crystal  space group  system  functional  remark  result
Li₇ScHf₂N₆  P3̄1m  point defect Va_N  ML-HSE06  further charges may be stable  transition level above valence band (+1/0) 2.64 eV
Cs₂RbThSe₄  P2/m  -  ML-r2SCAN+rVV10  -  mean electron effective mass 1.10 electron masses